These calculated values have been blurred a little, so none is exact

| crystal | space group | case | theory | remark | result |
|---|---|---|---|---|---|
| 2H-WSe$_2$ | - | $\mathrm{V_{W}}$-$\mathrm{V_{W}}$ | approximate HSE | the host may rearrange around v_W–v_W(-1) | E$_{bind}$ (isolated defects minus complex) for $\mathrm{V_{W}}^{-}$ + $\mathrm{V_{W}}^{0}$ -> ($\mathrm{V_{W}}$-$\mathrm{V_{W}}$)$^{-}$ 2.3 eV |
| bixbyite In2O3 | Ia-3 | W on In's site next to Zr on In's site | approximate HSE | - | E$_{bind}$ (isolated defects minus complex) for $\mathrm{W_{In}}^{3+}$ + $\mathrm{Zr_{In}}^{+}$ -> ($\mathrm{W_{In}}$-$\mathrm{Zr_{In}}$)$^{4+}$ -0.89 eV |
| rutile (TiO$_2$) | - | $\mathrm{V_{Ti}}$-$\mathrm{V_{O}}$ | approximate HSE | sensitive to the host's soft mode | E$_{bind}$ (isolated defects minus complex) for $\mathrm{V_{O}}^{2+}$ + $\mathrm{V_{Ti}}^{4-}$ -> ($\mathrm{V_{O}}$-$\mathrm{V_{Ti}}$)$^{2-}$ 1.4 eV |
| α-Al2O3 | R-3c | La on Al's site next to interstitial O | approximate HSE | - | E$_{bind}$ (isolated defects minus complex) for neutral pair from neutral constituents 0.43 eV |
| CdTe | - | $\mathrm{P_{Te}}$-$\mathrm{Ag_{Cd}}$ | approximate HSE | - | E$_{bind}$ (isolated defects minus complex) for n-type limit, E$_F$ = E$_c$ -0.57 eV |
| ordered Hf$_{0.5}$Zr$_{0.5}$O$_2$ | Pc, monoclinic | $\mathrm{Sr_{Hf}}$-$\mathrm{Al_{Hf}}$, ordered alloy | approximate HSE | the host may rearrange around Al_Hf–Sr_Hf(0) | E$_{bind}$ (isolated defects minus complex) for $\mathrm{Al_{Hf}}^{0}$ + $\mathrm{Sr_{Hf}}^{0}$ -> ($\mathrm{Al_{Hf}}$-$\mathrm{Sr_{Hf}}$)$^{0}$ 1.53 eV |
| hexagonal La$_2$O$_3$ | P-3m1, trigonal | $\mathrm{Y_{La}}$-$\mathrm{F_{O}}$ | approximate HSE | - | E$_{bind}$ (isolated defects minus complex) for $\mathrm{F_{O}}^{+}$ + $\mathrm{Y_{La}}^{0}$ -> ($\mathrm{F_{O}}$-$\mathrm{Y_{La}}$)$^{+}$ 0.23 eV |
| molybdenite (MoS$_2$) | P6$_3$/mmc, hexagonal | $\mathrm{Se_{S}}$-$\mathrm{Re_{Mo}}$ | approximate HSE | the donor level of Re_Mo is probably too deep | E$_{bind}$ (isolated defects minus complex) for $\mathrm{Re_{Mo}}^{+}$ + $\mathrm{Se_{S}}^{0}$ -> ($\mathrm{Re_{Mo}}$-$\mathrm{Se_{S}}$)$^{+}$ 0.19 eV |
| zinc-blende GaAs | F-43m | C on As's site next to interstitial H | approximate HSE | - | E$_{bind}$ (isolated defects minus complex) for $\mathrm{C_{As}}^{-}$ + $\mathrm{H_{i}}^{+}$ -> ($\mathrm{C_{As}}$-$\mathrm{H_{i}}$)$^{0}$ 1.24 eV |
| β-Ga$_2$O$_3$ | - | $\mathrm{Fe_{Ga}}$-$\mathrm{Al_{Ga}}$ | approximate HSE | - | E$_{bind}$ (isolated defects minus complex) for $\mathrm{Al_{Ga}}^{0}$ + $\mathrm{Fe_{Ga}}^{+}$ -> ($\mathrm{Al_{Ga}}$-$\mathrm{Fe_{Ga}}$)$^{+}$ 0.15 eV |
| tetragonal rutile SnO$_2$ | - | $\mathrm{Sb_{Sn}}$-$\mathrm{Nb_{Sn}}$ | approximate HSE | - | E$_{bind}$ (isolated defects minus complex) for $\mathrm{Nb_{Sn}}^{+}$ + $\mathrm{Sb_{Sn}}^{+}$ + e⁻ -> ($\mathrm{Nb_{Sn}}$-$\mathrm{Sb_{Sn}}$)$^{+}$ 0.04 eV |
| InGaZnO$_4$ | P2/m, monoclinic | $\mathrm{Zn_{Ga}}$-$\mathrm{Sn_{Ga}}$, ordered alloy | approximate HSE | - | E$_{bind}$ (isolated defects minus complex) for $\mathrm{Sn_{Ga}}^{+}$ + $\mathrm{Zn_{Ga}}^{0}$ -> ($\mathrm{Sn_{Ga}}$-$\mathrm{Zn_{Ga}}$)$^{+}$ -0.22 eV |
| BN | F-43m | O on N's site next to O on N's site | approximate HSE | - | E$_{bind}$ (isolated defects minus complex) for E$_F$ = E$_v$ + E$_g$/2 -0.68 eV |
| AlN | - | $\mathrm{H_{i}}$-$\mathrm{H_{i}}$ | approximate HSE | - | E$_{bind}$ (isolated defects minus complex) for $\mathrm{H_{i}}^{-}$ + $\mathrm{H_{i}}^{+}$ -> ($\mathrm{H_{i}}$-$\mathrm{H_{i}}$)$^{0}$ 1.69 eV |
| 4H-SiC | P6$_3$mc, hexagonal | substitutional vanadium on the Si site next to substitutional As on the Si site | approximate HSE | - | E$_{bind}$ (isolated defects minus complex) for $\mathrm{As_{Si}}^{+}$ + $\mathrm{vanadium_{Si}}^{-}$ -> ($\mathrm{As_{Si}}$-$\mathrm{vanadium_{Si}}$)$^{0}$ 0.35 eV |
| monoclinic HfO$_2$ | - | $\mathrm{F_{i}}$-$\mathrm{Ti_{Hf}}$ | approximate HSE | the host may rearrange around Ti_Hf–F_i(0); Ti_Hf–F_i can rearrange into a lower defect; the host may rearrange around F_i(0); F_i can rearrange into a lower defect | E$_{bind}$ (isolated defects minus complex) for neutral pair from neutral constituents -0.05 eV |